Machine-learning estimates, not calculations

{"formula": "alpha-quartz SiO2", "case": "C_O-Sr_Si pair", "xc": "surrogate HSE06", "remark": "shallow levels aren't counted", "ε(+2/+1) above the valence band maximum [eV]": 2.54}